Predictions of a model fitted to DFT for known or invented materials (not simulated directly).

We ran ML-r2SCAN+rVV10 on the (0 1 0) surface of LaHfO₃(OH) (P1̄) and found that its ionization energy is 5.80 eV. When a neutral Gd-site vacancy in Ba₂Gd₂O₅ (P4mm) (Gd-rich conditions) is calculated with ML-r2SCAN+rVV10, the formation energy is 11.32 eV. We ran ML-r²SCAN on Mn₃Ir (Pmmn) and found that its plasma frequency is 3.17 eV. When Sn2Bi3PbF21 (P21/m) is calculated with ML-r2SCAN+rVV10, the predicted band gap is 2.72 eV. When a-B₀.₄₂Si₀.₃₄Ca₀.₂Al₀.₀₄Ox is calculated with ML-r2SCAN+rVV10 (remark: a learned potential made the glass), the Young's modulus is 55 GPa. When an interstitial H atom in W₂NCl₉ (P2₁/c) is calculated with an ML model of the study of a defect (r2SCAN+rVV10, against HSE06's band edges, with one trapped carrier's self-interaction removed) (remark: further charges may be stable), the defect's formation energy in mid-gap, under the growth that favours it is -0.01 eV. When LaMnAl₇FeAu₂ (P3m1) is calculated with ML-r²SCAN, the phonon-limited resistivity at 300 K is 37.1 μΩ cm. When a double perovskite barium indium niobate(1 0 0) slab is calculated with ML-r²SCAN, the adsorption energy of NH3 by r2SCAN is -1.00 eV. We ran ML-r²SCAN on Y₈GaFe₂₁Ni₇Rh₃ (P1) and found that its plasma frequency is 2.17 eV. When a-Al₀.₆₄B₀.₂₃Si₀.₁₃Ox is calculated with ML-r2SCAN+rVV10 (remark: a learned potential made the glass), the Young's modulus is 112 GPa. We ran ML-HSE06+D3 on a neutral S-site vacancy in Sr₂Bi₂S₅ (Pnma) (S-rich conditions) and found that its formation energy is 1.98 eV. When a lanthanum niobate(0 0 1) slab (P1̄) (from the bulk band edges) is calculated with ML-HSE06, the ionization energy is 7.86 eV. We ran ML-HSE06 on Hf₃S₄ (P6₃/m) and found that its predicted band gap is 0.00 eV. When YGaSe₃ (R3m) is calculated with ML-r2SCAN+rVV10, the hole mass is 0.91 m_e. When NaPaCl₆ (P2₁/c) is calculated with ML-HSE06, the predicted band gap is 4.16 eV. When amorphous Ta63Co37 is calculated with ML-r²SCAN (remark: a learned potential made the glass), the density is 14.82 g/cm³.